Machine-learning estimates.

Formula  Space group  Case  Method  Remark  Result
glassy 49.7MgO·36.8SiO2·8.1La2O3·5.4TiO2  -  -  ML-HSE06 hybrid DFT  a learned potential made the glass  predicted E_g including tail states 5.03 eV
Ba3O2(O2)  C2/m, no. 12  -  ML-r2SCAN meta-GGA  -  ε_elec from r2SCAN 3.78
Ta2O5(110) (B-type pentoxide type) covered by Sb(0001)  -  -  ML-r2SCAN+rVV10 with HSE06 band edges  -  electron barrier height 2.42 eV
Co4B3  C2/c, no. 15  -  ML-r2SCAN meta-GGA  -  shear modulus of elasticity 124 GPa
BaW2O5(SeO3)2  Cmc21  -  ML-r2SCAN meta-GGA  -  electron effective mass m* 2.66 mₑ
Y2Zn3  Cmmm, no. 65  (001) surface plane  ML-r2SCAN meta-GGA  -  ΔE_ads(H2O) at the r²SCAN level -1.00 eV
InAs1−xSbx (x = 0.375)/AlxGa1−xSb (x = 0.0625) on AlAs0.25Sb0.75(110)  -  -  ML-HSE06 + SOC  this method failed a lab check  barrier height for electrons going from InAs0.625Sb0.375 to Al0.0625Ga0.9375Sb 0.75 eV
K4Ti2ZnAs4  P-42m, no. 111  (110) surface plane  ML-r2SCAN meta-GGA  -  ionization potential (IP) 2.00 eV
InxAl1−xAs (x = 0.5625)/In0.125Al0.75Ga0.125As0.1875Sb0.8125 on InSb(001)  -  -  ML-HSE06 + SOC  this method failed a lab check  barrier height for electrons going from In0.5625Al0.4375As to In0.125Al0.75Ga0.125As0.1875Sb0.8125 0.82 eV
silver vanadium phosphorus oxide  C2/m, no. 12  -  ML-r2SCAN meta-GGA  -  predicted band-gap energy 1.95 eV
Cs2Ge2S5  C2/c, no. 15  -  ML-HSE06 hybrid DFT  -  predicted band-gap energy 3.69 eV
AlF3(10−10) (rhombohedral trifluoride type) covered by Co(0001)  -  -  ML-r2SCAN+rVV10 with HSE06 band edges  -  electron barrier height 2.87 eV